A machine-learned model estimated all of the following values to approximate the stated functional; they are not calculations or measurements. Some random noise has been added.

With ML-r²SCAN, the impurity-modified work of separation for the Ca(111)/Al-terminated 211 MAX-type Ti2AlC(0001) junction incorporating an amount of B equivalent to 1.43 ML (remark: not checked against measurements) is 1.34 J/m2.
In the case of the In(101)-on-SiC(11-20) (4H type) interface carrying an amount of Cl equivalent to 0.58 ML (remark: this method failed its lab check), the relaxed adhesion energy (work per area to split the interface, minimized over which surface keeps the impurity) from ML-r2SCAN+rVV10 is 1.4 J/m2.
Turning to the Ir(111)-on-Pt-terminated delafossite-type PtCoO2(0001) interface carrying H at a coverage of 0.57 ML (remark: not checked against measurements), the ML-r²SCAN relaxed interfacial work of separation amounts to about 2.74 J/m2.
For a complex of a vanadium interstitial defect and carbon incorporated on the zinc sublattice in cubic SZn, we find the ML-HSE E_b (positive if bound) for neutral pair from neutral constituents to be 5.32 eV.
Question: For the Mn_i defect at the plane of contact between ScSi and SiGe(001) (remark: an idealized interface), what is the segregation energy (energy change on moving the dopant from inside the semiconductor to its most stable interface site) in ML-r²SCAN? Answer: -2.9 eV.
Going by ML-r2SCAN+rVV10, the work of separation (relaxed separated slabs minus the joined interface, per unit area, with the impurity on its preferred side) for a layer of Os(0001) on a substrate of Fe2P-type Pd2Si(11-21) with F at 0.88 monolayer coverage sandwiched between them (remark: this method has passed no lab check, and failed one on pairs that react) should be 0.36 J/m2.
